# ML estimates for real and hypothetical materials (not first-principles results)

With ML-r²SCAN, we obtain for Sc₃O₂(SeO₃)₂Cl [P4̄, #81] a predicted band gap of 4.15 eV.